Task: estimate the ML-r²SCAN with HSE06 band edges result for S at the N position in Li₂CN₂ (lithium cyanamide) (space group I4/mmm) (in the growth limit that most favours this defect) (remark: further charges may be stable).
Answer: defect formation energy with EF halfway between the VBM and CBM 3.92 eV

Task: estimate the ML-r²SCAN+rVV10 with HSE06 band edges result for Er at the Cd position in Ag₂CdGeTeSe₃ (space group Cm) (in the growth limit that most favours this defect) (remark: further charges may be stable).
Answer: defect formation energy with EF halfway between the VBM and CBM 1.33 eV

Task: estimate the ML-r²SCAN with HSE06 band edges result for Zn at the B position in alpha-lithium orthoborate (in the growth limit that most favours this defect) (remark: further charges may be stable).
Answer: defect formation energy with EF halfway between the VBM and CBM 0.84 eV

Task: estimate the ML model of the study of a defect (r²SCAN+rVV10, against HSE06's band edges, with one trapped carrier's self-interaction removed) result for P at the S position in Mg₄Te₃S (space group Pmm2) (remark: further charges may be stable).
Answer: E_form (mid-gap Fermi level, growth conditions favoring the defect) 0.50 eV

Task: estimate the ML model of the study of a defect (r²SCAN, against HSE06's band edges) result for N on O's site in RbBiW2O8 (space group C2/c) (remark: further charges may be stable).
Answer: E_form (mid-gap Fermi level, growth conditions favoring the defect) 2.41 eV

Q: What does ML-r²SCAN with HSE06 band edges give for C at the N position in Li₆NBr₃ (space group Ibca) (in the growth limit that most favours this defect) (remark: further charges may be stable)?
A: The defect formation energy with EF halfway between the VBM and CBM is 2.34 eV.

Q: What does ML-r²SCAN with HSE06 band edges give for interstitial Ag in NaPO3NH3 (space group R-3) (in the growth that favours it most) (remark: further charges may be stable)?
A: The defect formation energy with EF halfway between the VBM and CBM is 2.46 eV.

Task: estimate the ML-r²SCAN with HSE06 band edges result for Re at the Ta position in GaTaO₄ (gallium tantalate) (space group P2/c) (in the growth limit that most favours this defect) (remark: further charges may be stable).
Answer: defect formation energy with EF halfway between the VBM and CBM 0.40 eV

Task: estimate the ML model of the study of a defect (r²SCAN+rVV10, against HSE06's band edges) result for Cu on Ni's site in NiO2 (space group P-3m1) (remark: further charges may be stable).
Answer: E_form (mid-gap Fermi level, growth conditions favoring the defect) 1.19 eV

Task: estimate the ML-r²SCAN with HSE06 band edges result for an O vacancy in GeO₂ (germanium dioxide) (space group P4₂/mnm) (in the growth limit that most favours this defect) (remark: further charges may be stable).
Answer: defect formation energy with EF halfway between the VBM and CBM 0.99 eV

Task: estimate the ML-r²SCAN with HSE06 band edges result for a Zr-on-Ti antisite defect in Pb₂ZrTiO₆ (PZT 50/50) (space group R3m) (in the growth limit that most favours this defect) (remark: further charges may be stable).
Answer: defect formation energy with EF halfway between the VBM and CBM 0.05 eV

Q: What does ML-r²SCAN with HSE06 band edges give for Si at the Y position in Cu₂Y₂TeS₃ (space group C2) (in the growth limit that most favours this defect) (remark: further charges may be stable)?
A: The defect formation energy with EF halfway between the VBM and CBM is 1.63 eV.

Q: What does ML-r²SCAN with HSE06 band edges give for interstitial Na in Na8N2Se (space group I41md) (in the growth that favours it most) (remark: further charges may be stable)?
A: The defect formation energy with EF halfway between the VBM and CBM is 0.27 eV.

Task: estimate the ML-r²SCAN with HSE06 band edges result for a B-on-Tl antisite defect in TlY(BO₃)₂ (space group R3̄) (in the growth limit that most favours this defect) (remark: further charges may be stable).
Answer: defect formation energy with EF halfway between the VBM and CBM 2.05 eV

Task: estimate the ML model of the study of a defect (r²SCAN+rVV10, against HSE06's band edges) result for Mg at an interstitial site in Ag₂CdGeTe₃Se (space group Cm) (remark: further charges may be stable).
Answer: E_form (mid-gap Fermi level, growth conditions favoring the defect) 1.90 eV

Task: estimate the ML model of the study of a defect (r²SCAN+rVV10, against HSE06's band edges) result for interstitial Mn in Mg3CdTe4 (space group P-43m) (remark: further charges may be stable).
Answer: E_form (mid-gap Fermi level, growth conditions favoring the defect) 1.23 eV

Q: What does ML-r²SCAN+rVV10 with HSE06 band edges give for Sb at the Sn position in CdSnAsP (space group I2₁2₁2₁) (in the growth limit that most favours this defect) (remark: further charges may be stable)?
A: The defect formation energy with EF halfway between the VBM and CBM is 0.66 eV.

Q: What does ML-r²SCAN with HSE06 band edges give for F at the O position in Ca₄P₆O₁₉ (space group P1̄) (in the growth limit that most favours this defect) (remark: further charges may be stable)?
A: The defect formation energy with EF halfway between the VBM and CBM is 0.95 eV.

Task: estimate the ML-r²SCAN with HSE06 band edges result for Si on V's site in LaVO4 (space group P21/c) (in the growth that favours it most) (remark: further charges may be stable).
Answer: defect formation energy with EF halfway between the VBM and CBM 0.20 eV

Task: estimate the ML-r²SCAN with HSE06 band edges result for Al at the Mg position in MgSe₂O₅ (magnesium diselenite) (space group Pbcn) (in the growth limit that most favours this defect) (remark: further charges may be stable).
Answer: defect formation energy with EF halfway between the VBM and CBM 1.18 eV

Task: estimate the ML-r²SCAN+rVV10 with HSE06 band edges result for a Ba vacancy in BaSrY₂S₅ (space group Pnnm) (in the growth limit that most favours this defect) (remark: further charges may be stable).
Answer: defect formation energy with EF halfway between the VBM and CBM 1.13 eV

Task: estimate the ML-r²SCAN with HSE06 band edges result for Lu at the La position in lanthanum zirconate pyrochlore (in the growth limit that most favours this defect) (remark: further charges may be stable).
Answer: defect formation energy with EF halfway between the VBM and CBM 0.38 eV

Task: estimate the ML-r²SCAN with HSE06 band edges result for Mg vacancy in LuMgHf2O5N (space group P21) (in the growth that favours it most) (remark: further charges may be stable).
Answer: defect formation energy with EF halfway between the VBM and CBM 2.09 eV

Q: What does an ML model of the study of a defect (r²SCAN, against HSE06's band edges) give for Be at the Ti position in CaTiO₃ (calcium titanate) (space group Pnma) (remark: further charges may be stable)?
A: The E_form (mid-gap Fermi level, growth conditions favoring the defect) is 1.38 eV.

Task: estimate the ML-r²SCAN with HSE06 band edges result for N at the P position in BaP₈ (space group P1̄) (in the growth limit that most favours this defect) (remark: further charges may be stable).
Answer: defect formation energy with EF halfway between the VBM and CBM 1.22 eV

Task: estimate the ML-r²SCAN with HSE06 band edges result for Li at an interstitial site in Si (silicon) (space group Fd3̄m) (in the growth limit that most favours this defect) (remark: further charges may be stable).
Answer: defect formation energy with EF halfway between the VBM and CBM 0.30 eV

Task: estimate the ML-r²SCAN+rVV10 with HSE06 band edges result for a Zn vacancy in CdZnTeSe (space group R3m) (in the growth limit that most favours this defect) (remark: further charges may be stable).
Answer: defect formation energy with EF halfway between the VBM and CBM 0.79 eV

Task: estimate the ML-r²SCAN with HSE06 band edges result for Nb at the Zr position in Zr₃SnO₈ (space group I4̄2m) (in the growth limit that most favours this defect) (remark: further charges may be stable).
Answer: defect formation energy with EF halfway between the VBM and CBM 0.22 eV

Task: estimate the ML-r²SCAN+rVV10 with HSE06 band edges result for Pb at the Bi position in La₃Au₃Bi₄ (space group I4̄3d) (in the growth limit that most favours this defect) (remark: further charges may be stable).
Answer: defect formation energy with EF halfway between the VBM and CBM 0.20 eV

Q: What does ML-r²SCAN with HSE06 band edges give for Mg at the Sc position in YSc₃Se₆ (space group P2₁/m) (in the growth limit that most favours this defect) (remark: further charges may be stable)?
A: The defect formation energy with EF halfway between the VBM and CBM is 0.06 eV.

Task: estimate the ML-r²SCAN with HSE06 band edges result for N at the O position in Mg₂SiO₄ (magnesium orthosilicate) (space group Pnma) (in the growth limit that most favours this defect) (remark: further charges may be stable).
Answer: defect formation energy with EF halfway between the VBM and CBM 2.10 eV